# ML estimates for possibly hypothetical materials

We ran ML-DFT (r2SCAN) on an isolated Sn solute atom in U (elemental uranium) [No. 194] and found that its enthalpy of solution from the pure element is -0.7 eV.
We ran ML-r2SCAN+rVV10 on an isolated Si solute atom in C (carbon) [No. 194] and found that its enthalpy of solution from the pure element is 4.6 eV.
When an isolated Au solute atom in Ru (elemental ruthenium) [No. 194] is calculated with ML-DFT (r2SCAN), the enthalpy of solution from the pure element is 1.5 eV.
When an isolated S solute atom in fcc copper is calculated with ML-DFT (r2SCAN), the enthalpy of solution from the pure element is 0.7 eV.